Machine-learning estimates, not calculations

fluorite CaF2, S_int(-2) by ML-predicted r2SCAN → kinetic barrier to long-range diffusion 0.99 eV
Ge (space group Fd-3m), Ge-site Se with an adjacent Ge vacancy with charge 0, diamond-cubic by ML-estimated r2SCAN → migration enthalpy 1.47 eV
Ag (space group Fm-3m), vacancy-mediated arsenic diffusion, fcc, on Ag's site, paired with a vacancy of Ag by ML-r2SCAN → migration energy 0.54 eV
GaP (space group F-43m), vacancy-mediated Mn diffusion, zinc-blende, on Ga's site, paired with a vacancy of Ga, charge -3 by estimated HSE06 → long-range migration barrier 2.11 eV